Properties predicted by machine learning (not simulated directly).

At the ML-DFT (r2SCAN) level, GaGeSe (R-3m) shows a bulk elastic modulus of 28.9 GPa.

At the ML-DFT (r2SCAN) level, tetragonal O$_{16}$Sr$_4$TeW$_3$ (P$\bar{4}$, No. 81) shows a bulk elastic modulus of 77 GPa.

At the ML-DFT (r2SCAN) level, monoclinic Fe$_3$S$_3$ScZr (P2$_1$/c, No. 14) shows a bulk elastic modulus of 98 GPa.

At the ML-r2SCAN+U level, AlVPO6 (P42nm) shows a bulk elastic modulus of 266 GPa.